Task: estimate the ML-r2SCAN + SOC result for Ba3SiO4Br2 in #38.
Answer: E_g (r2SCAN+SOC) 4.71 eV

Q: What does ML-r2SCAN + SOC give for CsVO2(SeO4) in #57?
A: The E_g (r2SCAN+SOC) is 2.51 eV.